At the ML-r²SCAN+rVV10 with HSE06 band edges level, Au(001) on La2O3(0001) (A-type sesquioxide structure) shows a ΦBn of 3.0 eV. At the ML-r²SCAN+rVV10 with HSE06 band edges level, zinc blende-structured BAs(110) with a W(110) overlayer shows a ΦBn of 1.4 eV. At the ML-r²SCAN+rVV10 with HSE06 band edges level, GeO2(0001) (quartz type) with an In(101) overlayer shows a ΦBn of 0.2 eV. At the ML-r²SCAN+rVV10 with HSE06 band edges level, fluorite-structured SrF2(110) with a CuZn(110) overlayer shows a ΦBn of 3.9 eV. At the ML-r²SCAN+rVV10 with HSE06 band edges level, SiC(110) (zinc blende type) with a Ti(0001) overlayer shows a ΦBn of 0.5 eV. At the ML-r²SCAN+rVV10 with HSE06 band edges level, orthorhombic perovskite-structured LaScO3(010) with a CuPd(110) overlayer shows a ΦBn of 3.6 eV. At the ML-r²SCAN+rVV10 with HSE06 band edges level, Sb(0001) on BaO(001) (rock salt structure) shows a ΦBn of 2.2 eV. At the ML-r²SCAN+rVV10 with HSE06 band edges level, bixbyite-structured Y2O3(110) with a Ru(0001) overlayer shows a ΦBn of 2.4 eV. At the ML-r²SCAN+rVV10 with HSE06 band edges level, rhombohedral perovskite-structured LaAlO3(10−10) with a Ca(111) overlayer shows a ΦBn of 0.8 eV. At the ML-r²SCAN+rVV10 with HSE06 band edges level, rock salt-structured LiCl(001) with a Ga(010) overlayer shows a ΦBn of 4.4 eV. At the ML-r²SCAN+rVV10 with HSE06 band edges level, TiO2-terminated cubic perovskite-structured SrTiO3(001) with a Bi(0001) overlayer shows a ΦBn of 0.8 eV. According to ML-r²SCAN+rVV10 with HSE06 band edges, Fe(110) on Ga2O3(01−12) (corundum structure) has a ΦBn of 1.1 eV.